# Learned estimates of DFT results (not first-principles results)

* crystalline Zr3TaN4 on an a-ZrO2 substrate: ML-r2SCAN meta-GGA (remark: a learned potential made the glass; this method failed a lab check) effective work function (EWF) 3.73 eV
* AlSi on amorphous ZrO2 with 4.5 O/nm² between them: ML-r2SCAN meta-GGA (remark: a learned potential made the glass; this method failed a lab check) effective work function (EWF) 3.65 eV
* HfPd on an a-SiO2 substrate: ML-r2SCAN meta-GGA (remark: a learned potential made the glass; this method failed a lab check) effective work function (EWF) 3.97 eV
* largely disordered Sr3Nb on an a-HfSiO4 substrate, with 2 O/nm² at the interface: ML-r2SCAN meta-GGA (remark: a learned potential made the glass; this method failed a lab check) effective work function (EWF) 3.63 eV
* SbIr on amorphous Al2O3: ML-r2SCAN meta-GGA (remark: a learned potential made the glass; this method failed a lab check) effective work function (EWF) 4.69 eV
* largely disordered Hf3Cr on an a-Al2O3 substrate: ML-r2SCAN meta-GGA (remark: a learned potential made the glass; this method failed a lab check) effective work function (EWF) 3.57 eV
* largely disordered Sc3Ni on an a-HfSiO4 substrate, with 2 O/nm² at the interface: ML-r2SCAN meta-GGA (remark: a learned potential made the glass; this method failed a lab check) effective work function (EWF) 3.72 eV
* largely disordered Sr3Nb on an a-Al2O3 substrate: ML-r2SCAN meta-GGA (remark: a learned potential made the glass; this method failed a lab check) effective work function (EWF) 3.16 eV
* largely disordered BeW on an a-HfO2 substrate: ML-r2SCAN meta-GGA (remark: a learned potential made the glass; this method failed a lab check) effective work function (EWF) 3.88 eV
* Cr3Ru on an a-ZrO2 substrate: ML-r2SCAN meta-GGA (remark: a learned potential made the glass; this method failed a lab check) effective work function (EWF) 4.17 eV
* crystalline ReTa on amorphous HfO2: ML-r2SCAN meta-GGA (remark: a learned potential made the glass; this method failed a lab check) effective work function (EWF) 3.95 eV
* crystalline W3RuN4 on an a-HfO2 substrate, with 4.5 O/nm² at the interface: ML-r2SCAN meta-GGA (remark: a learned potential made the glass; this method failed a lab check) effective work function (EWF) 4.94 eV
* largely disordered La3Ta on an a-HfO2 substrate: ML-r2SCAN meta-GGA (remark: a learned potential made the glass; this method failed a lab check) effective work function (EWF) 3.33 eV
* GaMo on an a-SiO2 substrate: ML-r2SCAN meta-GGA (remark: a learned potential made the glass; this method failed a lab check) effective work function (EWF) 4.29 eV
* Re3Ta on amorphous HfO2: ML-r2SCAN meta-GGA (remark: a learned potential made the glass; this method failed a lab check) effective work function (EWF) 3.94 eV
* largely disordered Tl on amorphous HfO2 with 2 O/nm² between them: ML-r2SCAN meta-GGA (remark: a learned potential made the glass; this method failed a lab check) effective work function (EWF) 4.65 eV